Estimated by a model fitted to DFT

estimated HSE06 predicts that the P_Hf–Si_Hf center in monoclinic hafnium dioxide (remark: shallow levels aren't counted) has a (+1/-1) charge transition level above the VBM of 4.1 eV.